About these data: all values are estimated by a machine-learned model of the named method and are neither calculated nor measured. Some random noise has been added.

The ML-estimated r²SCAN+rVV10 impurity-modified work of separation for a layer of Ru(0001) on a substrate of BaO-terminated BaZrO3(001) (cubic perovskite type) with 9.5 atoms of boron per square nanometre sandwiched between them (remark: this method failed a lab check: a work of adhesion's change between two substrates) is 2.54 J/m2.
Q: What is the ML-estimated r²SCAN+rVV10 relaxed separation work (lower of the values for leaving the impurity on the film or on the substrate) for the Ag(001)/TiN(110) (rock salt type) junction incorporating nitrogen at 9.2 atoms per nm² (remark: this method has passed no lab check, and failed one on pairs that react)? A: 1.5 J/m2.
With exchange and correlation described by ML-estimated DFT (r2SCAN), the work of separation (relaxed, with the impurity staying on whichever surface gives the lower energy) for the Au(111)/NiGe(011) (MnP type) interface after the addition of boron impurities at 9.4e14 cm⁻² (remark: not checked against measurements) is 1.32 J/m2.
We consider Co(0001) on Al-terminated Ti2AlC(0001) (211 MAX type) with 6.9 atoms of carbon per square nanometre where the two meet (remark: not checked against measurements), for which the ML-estimated DFT (r2SCAN) impurity-modified work of separation is about 3.44 J/m2.
For the relaxed separation work (lower of the values for leaving the impurity on the film or on the substrate) for a layer of Cu(001) on a substrate of SnO2(110) (rutile type) with an amount of titanium equivalent to 1/2 ML sandwiched between them (remark: not checked against measurements), the ML-estimated DFT (r2SCAN) value is 1.0 J/m2.
The ML-estimated DFT (r2SCAN) prediction for the work of separation of the Ni(001)/TiO2-terminated SrTiO3(001) (cubic perovskite type) interface after the addition of fluorine at 1/2 monolayer coverage (remark: not checked against measurements) is about 0.87 J/m2.
The short answer is that the ML-estimated DFT (r2SCAN) relaxed interfacial work of separation for the In(101)/TiSi2(010) (C54 structure) interface with hydrogen at a dose of 3.7e14 cm^-2 (remark: not checked against measurements) is about 1.2 J/m2.
Within ML-estimated r²SCAN+rVV10, the relaxed interfacial work of separation for W(110) deposited over 1/4 ML of fluorine on WSi2(101) (molybdenum disilicide type) (remark: this method has passed no lab check, and failed one on pairs that react) comes to 2.5 J/m2.
This section concerns the Pb(001)/Ti-terminated Ti2AlC(0001) (211 MAX type) interface after the addition of carbon at an areal density of 7.2 nm^-2 (remark: this method has passed no lab check, and failed one on pairs that react), whose relaxed work of adhesion in ML-estimated r²SCAN+rVV10 is 1.7 J/m2.
Our ML-estimated DFT (r2SCAN) estimate of the interfacial work of separation for an overlayer of Ta(110) on TiAl-terminated Ti3AlN(001) (antiperovskite type) with oxygen at a dose of 8.9e14 cm^-2 at the buried interface (remark: not checked against measurements) is 1.98 J/m2.
The value we adopt for the ML-estimated DFT (r2SCAN) separation energy per unit area (after relaxation, impurity kept on the side that minimizes the energy) of Pd(111) bonded to Si3N4(10-10) (β-silicon nitride structure) with 7.9 atoms/nm² of carbon in between (remark: not checked against measurements) is 1.82 J/m2.
For the relaxed separation work (lower of the values for leaving the impurity on the film or on the substrate) of an overlayer of Os(0001) on TiO2(100) (rutile structure) with hydrogen impurities at 5.9e14 cm⁻² at the buried interface (remark: this method failed a lab check: a work of adhesion's change between two substrates), ML-estimated r²SCAN+rVV10 yields about 1.0 J/m2.
Next is the RuAl(110)-on-LaAlO3(10-14) (rhombohedral perovskite type) interface carrying 12.3 chlorine atoms per square nanometre (remark: this method failed a lab check: a work of adhesion's change between two substrates), where ML-estimated r²SCAN+rVV10 puts the film-substrate work of separation (including relaxation, with the impurity remaining on the surface where it is more stable) at about 0.79 J/m2.
Entry for Rh(111) on LiF(110) (rock salt type) with a sheet density of 1.4e15 boron atoms per cm² where the two meet (remark: not checked against measurements): ML-estimated DFT (r2SCAN) relaxed separation work (lower of the values for leaving the impurity on the film or on the substrate) = about 0.2 J/m2.
For the work of separation for Sn(100) on NbO(110) (niobium monoxide type) with 11.3 atoms/nm² of nitrogen between them (remark: not checked against measurements), the ML-estimated DFT (r2SCAN) value is 0.40 J/m2.
The relaxed work of separation (impurity left on the energetically preferred surface) that ML-estimated DFT (r2SCAN) assigns to the Mo(110)-on-Pd2Si(10-11) (Fe2P type) interface carrying hydrogen at an areal density of 10.6 nm^-2 (remark: not checked against measurements) is 1.5 J/m2.
In this work, the relaxed adhesion energy (work per area to split the interface, minimized over which surface keeps the impurity) for Sc2O3(110) (bixbyite type) covered first with 10.3 atoms of titanium per square nanometre and then with Sb(0001) (remark: this method failed a lab check: a work of adhesion's change between two substrates) at the ML-estimated r²SCAN+rVV10 level is 0.6 J/m2.
Note that the ML-estimated DFT (r2SCAN) film-substrate work of separation (including relaxation, with the impurity remaining on the surface where it is more stable) for the Sn(100)/TiSi2(010) (C54 structure) interface after the addition of silicon at a coverage of 1.14 ML (remark: not checked against measurements) is 1.0 J/m2.
